Machine-learning estimates, not calculations

With estimated r²SCAN+rVV10, we obtain for Pm-3m BaZrO3(100) on P63mc CdS(10-10) a work of separation of 0.73 J/m².
Calculations on a film of K (110) [Im3̄m] on ZrTe (101̄0) [P6̄m2] with estimated r²SCAN+rVV10 yield a work of separation of 0.79 J/m².